Property summary for Ag1 Hf1 Se3 Tl1 (Cmcm): ML-estimated direct gap, 1.33 eV.
Property summary for I4 Na2 O20 Te3 (P-1): ML-estimated direct gap, 4.14 eV.